Estimates for ideal, clean interfaces

Cmcm Pd3S(001) on Pm-3m CoAl(110) was studied in ML-predicted r2SCAN+rVV10, where its work of separation equals 2.7 J m-2.
a film of yttrium hexaboride (111) on MgAl2C2 (0001) was studied in ML-predicted r2SCAN+rVV10 (remark: this method failed a lab check: work of separation), where its work of separation equals 1.5 J m-2.
a film of protactinium (101) on titanium digermanide (111) was studied in ML-predicted r2SCAN+rVV10, where its work of separation equals 3.3 J m-2.
a film of orthorhombic perovskite barium titanate (100) on zinc orthostannate (001) [spinel (100)] was studied in ML-predicted r2SCAN+rVV10, where its work of separation equals 1.5 J m-2.